Machine-learning estimates, not calculations

We ran ML-predicted HSE06 on a vacancy of Ge next to interstitial Cl in germanium and found that its binding energy (positive if they attract) (Fermi level at the valence band's top) is 1.9 eV.

We ran ML-estimated HSE06 on the Ag_Sn-W_Sn pair in rutile SnO2 (remark: shallow levels aren't counted) and found that its +2/+1 thermodynamic level (from VBM) is 0.18 eV.

When a nearest-neighbor pair of a F_O substitution and an As_O substitution in monoclinic HfO2 (P21/c) is calculated with estimated HSE06, the binding energy with the Fermi level at mid-gap is 0.57 eV.

We ran ML-predicted r2SCAN on the 0 state of substitutional Se on the As sublattice diffusing with a As vacancy in InGaAs2 (P-4m2) (ordered zinc-blende) and found that its rate-limiting migration barrier is 2.49 eV.

When a complex of the C-on-N substitution and Mn occupying one Al site at nearest-neighbour separation in wurtzite AlN (P63mc) is calculated with ML-predicted HSE06, the binding energy (attraction positive) for C_N(+3) + Mn_Al(+2) → C_N–Mn_Al(+5) is 0.26 eV.

When Cl on C's site next to Sc on Si's site in 4H-SiC is calculated with estimated HSE06, the fixed-charge binding energy (q = +2) is 2.28 eV.

When the Ge_Al-Be_i complex in zinc-blende AlAs is calculated with estimated HSE06, the fixed-charge binding energy for Ge_Al(+1) + Be_i(0) → Ge_Al–Be_i(+1) is 0.27 eV.

We ran estimated HSE06 on the Ca_Al-S_O complex in corundum (Al2O3) and found that its association energy for Ca_Al(-1) + S_O(+2) → Ca_Al–S_O(+1) is 1.78 eV.

When the Cu_i-Na_i pair in bixbyite In2O3 is calculated with ML-HSE06, the binding energy (positive if they attract) (Fermi level at the host's own trapped hole's level) is -0.72 eV.

When an extra, interstitial C atom beside substitutional Mg on the Ge sublattice in zinc-blende SiGe (an ordered alloy) is calculated with ML-predicted HSE06, the binding energy of the complex formed via Mg_Ge(0) + C_i(+1) → Mg_Ge–C_i(+1) is 1.71 eV.

We ran ML-predicted HSE06 on the first-neighbour pair formed by Au at a site normally held by Si and the Pd_Si substitutional defect in diamond cubic Si (Fd-3m) and found that its binding energy when E_F lies at the valence band's top is 1.24 eV.

When the 1NN complex of W at a site normally held by La with the C_i defect in rhombohedral LaAlO3 is calculated with ML-estimated HSE06 (remark: shallow levels aren't counted), the ε(+5/+4) − E_V is 1.8 eV.

When the Re_Ga-Re_Ga pair in zinc-blende GaAs is calculated with estimated HSE06, the binding energy (positive if they attract) (between neutral defects) is 0.42 eV.

When the nearest-neighbour configuration of an interstitial Fe atom and the C_O substitutional defect in monoclinic ZrO2 is calculated with estimated HSE06, the binding energy with pair and constituents neutral is 2.5 eV.

When C substituting for O with a single Br atom replacing O as its nearest neighbour in wurtzite ZnO is calculated with estimated HSE06 (remark: shallow levels aren't counted), the thermodynamic +1/0 level above the valence band is 1.66 eV.

When a nearest-neighbor pair of a sodium atom occupying a gallium site and indium substituting for gallium in wurtzite GaN is calculated with ML-HSE06 (remark: shallow levels aren't counted), the position of the -1/-2 level above the VBM is 1.14 eV.

We ran estimated r2SCAN on In migration by the interstitial mechanism in ZnSe (F-43m) (zinc-blende, charge +3) and found that its rate-limiting migration barrier is 1.31 eV.

When the nearest-neighbour configuration of one Be atom in place of a host Ge atom and Cu on the Ge sublattice in α-quartz GeO2 (P3121) is calculated with surrogate HSE06, the binding energy with pair and constituents neutral is 1.73 eV.

We ran estimated HSE06 on the first-neighbour pair formed by substitutional Cl on the O site and a single W atom replacing Be in wurtzite BeO (remark: shallow levels aren't counted) and found that its transition level above valence band (+2/+1) is 4.8 eV.

When a complex of aluminum in place of one cadmium atom and a phosphorus atom occupying a cadmium site in cubic CdTe is calculated with ML-predicted HSE06, the neutral-state association energy is 0.74 eV.

We ran ML-estimated HSE06 on Sn substituting for B next to an Y atom occupying a B site in BN (F-43m) and found that its binding energy with the Fermi level at mid-gap is -0.06 eV.

When substitutional C on the N site with substitutional Cl on the N site as its nearest neighbour in orthorhombic Si2N2O is calculated with ML-estimated HSE06 (remark: shallow levels aren't counted), the -1/-3 transition level relative to the CBM (downward) is 0.31 eV.

When W on Ca's site next to interstitial F in cubic CaF2 is calculated with surrogate HSE06 (remark: shallow levels aren't counted), the E(+1/0) − E_VBM is 5.88 eV.

We ran ML-HSE06 on iodine on the oxygen site paired with a Re_Hf substitution in HfZrO4 (Pc) (an ordered alloy) (remark: shallow levels aren't counted) and found that its transition level for +2/+1 relative to the VBM is 3.38 eV.

We ran ML-HSE06 on F occupying one O site adjacent to the Co_i defect in hexagonal La2O3 and found that its complex binding energy for total charge +1 is 0.1 eV.

We ran estimated HSE06 on yttrium at a scandium site beside arsenic in place of one oxygen atom in bixbyite Sc2O3 and found that its binding energy (positive if they attract) (Fermi level at mid-gap) is 0.14 eV.

We ran ML-predicted HSE06 on interstitially diffusing La with charge +3 in zinc-blende ZnS and found that its energy barrier for diffusion (excluding formation) is 1.31 eV.

When Si in interstitial configuration with charge 0 in zinc-blende GaSb is calculated with ML-predicted r2SCAN, the rate-limiting migration barrier is 0.67 eV.

We ran ML-predicted HSE06 on a nearest-neighbor pair of substitutional W on the Hf sublattice and Ti replacing a Hf atom in HfSiO4 (I41/amd) and found that its binding energy in the neutral charge state is 0.22 eV.

We ran ML-HSE06 on diffusing Sb interstitials in the +1 charge state in WS2 (P63/mmc) (bulk 2H) and found that its activation energy for migration is 1.03 eV.

When a single K interstitial next to a single I atom replacing C in diamond is calculated with surrogate HSE06, the binding energy, neutral complex from neutral partners is 3.36 eV.

When the Zr_Zn-Zr_Zn complex in InGaZnO4 (P2/m) (an ordered alloy) is calculated with ML-estimated HSE06, the binding energy for all-neutral constituents is -0.93 eV.